Estimates, from a fitted model

For each compound: ML-estimated static permittivity; ML-estimated high-frequency relative permittivity; ML-estimated Debye θ [K]; ML-estimated band-gap energy [eV]; ML-estimated shear modulus [gigapascals]
Zr₀.₃₉Ti₀.₆₁S₃ 13 8.4 320 1.30 26.7
LiBrO₃ 6.6 3.01 322 5.66 19.4
ZnIn₂O₄ (Fd3̄m, cubic) 10 3.87 435 3.11 64
Na8Mg3Ti3H2O14 9 2.93 513 4.19 39.8
Mg₂ScGaO₅ 11 3.32 634 5.31 74
CrCoMoO₆ 12 5.2 414 1.76 42.5
ScVSnO₅ 17 4.27 545 1.96 77
Sr2Mg2P2O 18 6.4 405 1.90 47.3
LiTcBr₄Cl 7.0 4.41 151 1.45 8.1
BaCo0.828Zn0.092Al0.16Si1.92O6 8 2.86 443 3.58 42.9
Sr3Sb2O8 15 3.48 384 4.03 51
SrCeGaO4 19 3.82 430 2.99 62
BaMnFeAs₄ 19 14.2 250 0.22 31.5
TbFe₀.₀₁Ga₀.₉₉O₃ 17 3.91 507 4.63 89
CeHfTe₄ 24 12.8 168 0.29 20.0
Mg₀.₈Zn₀.₂O (Fm3̄m, cubic) 11 3.20 790 6.07 114